Surrogate-model predictions

{"formula": "wurtzite GaN", "case": "Hf_Ga-C_i pair", "xc": "ML-predicted HSE06", "remark": "shallow levels aren't counted", "+2/+1 charge-state transition energy above the VBM [eV]": 1.21}
{"formula": "Si2N2O", "sg": "Cmc21", "case": "single O atom replacing Si adjacent to a single Ga atom replacing Si", "xc": "ML-HSE06", "remark": "shallow levels aren't counted", "transition level above valence band (-2/-3) [eV]": 4.86}
{"formula": "β-Ga2O3", "case": "N on O's site next to interstitial Na", "xc": "ML-HSE06", "remark": "shallow levels aren't counted", "+2/+1 thermodynamic level (from VBM) [eV]": 1.37}
{"formula": "monoclinic HfO2", "sg": "P21/c", "case": "As at a site normally held by O directly beside an interstitial Cu atom", "xc": "ML-HSE06", "remark": "shallow levels aren't counted", "position of the +3/+1 level above the VBM [eV]": 1.89}
{"formula": "C", "sg": "Fd-3m", "case": "As_C-Be_i pair", "xc": "surrogate HSE06", "remark": "shallow levels aren't counted", "transition level above valence band (+1/0) [eV]": 4.38}
{"formula": "wurtzite AlN", "case": "nearest-neighbour pair of the N_i defect and a single In atom replacing Al", "xc": "ML-predicted HSE06", "remark": "shallow levels aren't counted", "+3/+2 thermodynamic level (from VBM) [eV]": 0.12}
{"formula": "zinc-blende GaAs", "sg": "F-43m", "case": "Sn on Ga's site next to interstitial Li", "xc": "ML-estimated HSE06", "remark": "shallow levels aren't counted", "transition level above valence band (+2/0) [eV]": 1.21}
{"formula": "4H-SiC", "case": "Bi_Si-H_i complex", "xc": "ML-predicted HSE06", "remark": "shallow levels aren't counted", "+2/0 ionization level above the VBM [eV]": 1.12}
{"formula": "2H-WSe2", "sg": "P63/mmc", "case": "Re occupying one W site as a nearest neighbour of a single Ti atom replacing W", "xc": "ML-estimated HSE06", "remark": "shallow levels aren't counted", "energy of the 0/-1 transition above the valence band top [eV]": 0.28}
{"formula": "α-Al2O3", "sg": "R-3c", "case": "interstitial Cr next to interstitial vanadium (V, which isn't a vacancy)", "xc": "ML-predicted HSE06", "remark": "shallow levels aren't counted", "transition level ε(2+/3+) measured from the VBM [eV]": 3.47}
{"formula": "fluorite CaF2", "case": "Mn on the Ca sublattice as a nearest neighbour of the Y-on-Ca substitution", "xc": "ML-estimated HSE06", "remark": "shallow levels aren't counted", "position of the +1/0 level above the VBM [eV]": 6.58}
{"formula": "wurtzite ZnO", "case": "nearest-neighbor pair of an extra, interstitial Cr atom and substitutional Cl on the O sublattice", "xc": "estimated HSE06", "remark": "shallow levels aren't counted", "thermodynamic +3/+2 level above the valence band [eV]": 0.96}
{"formula": "monoclinic ZrO2", "case": "Ta_Zr-Ta_Zr complex", "xc": "ML-predicted HSE06", "remark": "shallow levels aren't counted", "position of the 0/-1 level above the VBM [eV]": 5.19}
{"formula": "rhombohedral LaAlO3", "case": "Ga occupying one Al site paired with one B atom in place of a host La atom at nearest-neighbour distance", "xc": "ML-predicted HSE06", "remark": "shallow levels aren't counted", "0/-2 charge-state transition energy above the VBM [eV]": 4.47}
{"formula": "cuprite Cu2O", "case": "one Sn atom in place of a host Cu atom and a single Mg atom replacing Cu on neighbouring sites", "xc": "ML-HSE06", "remark": "shallow levels aren't counted", "ε(+1/0) − E_V [eV]": 1.17}
{"formula": "β-Si3N4", "case": "C_i defect and the Be_Si substitutional defect on neighbouring sites", "xc": "ML-HSE06", "remark": "shallow levels aren't counted", "transition level above valence band (+2/+1) [eV]": 0.31}
{"formula": "diamond cubic Si", "sg": "Fd-3m", "case": "Be_Si-I_Si pair", "xc": "surrogate HSE06", "remark": "shallow levels aren't counted", "position of the +1/0 level above the VBM [eV]": 1}
{"formula": "SiGe, ordered as zinc blende (the real alloy is random)", "case": "substitutional boron on the germanium sublattice paired with sulfur substituting for germanium", "xc": "ML-HSE06", "remark": "shallow levels aren't counted", "transition level above valence band (0/-1) [eV]": 0.98}
{"formula": "quartz-type GeO2", "case": "nearest-neighbor pair of an extra, interstitial fluorine atom and strontium substituting for germanium", "xc": "ML-predicted HSE06", "remark": "shallow levels aren't counted", "0/-1 thermodynamic level (from VBM) [eV]": 1.85}
{"formula": "cubic Y2O3", "sg": "Ia-3", "case": "Ca on Y's site next to Li on Y's site", "xc": "surrogate HSE06", "remark": "shallow levels aren't counted", "-1/-2 thermodynamic level (from VBM) [eV]": 1.68}
{"formula": "3C-GaP", "case": "Fe interstitial as a nearest neighbour of a single C interstitial", "xc": "surrogate HSE06", "remark": "shallow levels aren't counted", "+1/0 charge-state transition energy above the VBM [eV]": 0.84}
{"formula": "bixbyite In2O3", "case": "C-on-In substitution and a single N atom replacing O side by side", "xc": "ML-HSE06", "remark": "shallow levels aren't counted", "E(+3/+2) − E_VBM [eV]": 1.71}
{"formula": "HfSiO4", "sg": "I41/amd", "case": "one Sc atom in place of a host Si atom immediately neighbouring Zn at a site normally held by Si", "xc": "ML-estimated HSE06", "remark": "shallow levels aren't counted", "ε(+2/+1) referenced to the valence band edge [eV]": 0.2}
{"formula": "bulk 2H-MoS2", "case": "Mn at a Mo site paired with Ti in place of one Mo atom", "xc": "ML-predicted HSE06", "remark": "shallow levels aren't counted", "(-1/-2) level measured from the valence band maximum [eV]": 1.24}